{"compound": "Be₂Al", "space_group": "P4₂/mnm, tetragonal", "system": "(210) face", "method": "ML-DFT-r2SCAN", "surface energy [J/m2]": 1.38}